Within ML-DFT (r2SCAN), the (20-1) surface of Mn2MoP12 (space group C2/c, monoclinic) is found to have a work function of 5.23 eV.

The (01-14) surface of Fe3Ir4Ge2 (space group P-3m1) was studied in ML-RPBE, where its work function equals 4.75 eV.

Within ML-DFT-PBEsol, the (101) surface of Co2In2Mg (space group I4/mmm, tetragonal) is found to have a work function of 3.93 eV.

The (010) surface of GeS5Sr2Y (space group Cmc2_1, orthorhombic) was studied in ML-DFT (r2SCAN), where its work function equals 4.39 eV.

The (100) surface of Cu5Os3Sm4 (space group P2_1/m, monoclinic) was studied in ML-DFT (r2SCAN), where its work function equals 3.05 eV.

The (0001) surface of Ti3ZnN (space group P63/mmc) was studied in ML-DFT (LDA), where its work function equals 4.66 eV.

The (10-2) surface of Ag2Ga16Rh21Y31 (space group Pm, monoclinic) was studied in ML-DFT (r2SCAN), where its work function equals 3.26 eV.

The (011) surface of ordered V3Sn0.75Si0.25 (space group Pmmm, orthorhombic) was studied in ML-DFT (r2SCAN), where its work function equals 4.25 eV.

Within ML-DFT (r2SCAN), the (010) surface of Ga3Mg3Ti2 (space group Cmcm, orthorhombic) is found to have a work function of 3.65 eV.

Within ML-DFT (r2SCAN), the (001) surface of CHf4N (space group P2_1/c, monoclinic) is found to have a work function of 3.46 eV.

Within ML-DFT (r2SCAN), the (110) surface of AuIn2Mg5 (space group Pbam, orthorhombic) is found to have a work function of 3.77 eV.

Within ML-DFT (r2SCAN), the (100) surface of As2Ni3 (space group C2/m, monoclinic) is found to have a work function of 4.94 eV.